Estimates, from a fitted model

For each compound: ML-estimated thermal conductivity [W/m·K]; ML-estimated volume per atom [Å³]; ML-estimated bulk modulus B [GPa]; ML-estimated polycrystalline Young's modulus [GPa]; ML-estimated Debye temperature [kelvin]
Ca3InSb3: 1.3 30 39 56 232
Rb24Si3PbS19: 0.53 33 18 20 159
Ba3Sc2S6: 1.3 26 55 77 277
Ba2CeReO6: 2.3 15.3 140 150 352
Cd2Ru: 26 18.7 110 110 245
FeAsGeS4: 1.8 21 33 55 272
CeFeSb3: 1.4 24 77 100 237
Bi2Pt0.8Pd0.2: 14 25 100 78 180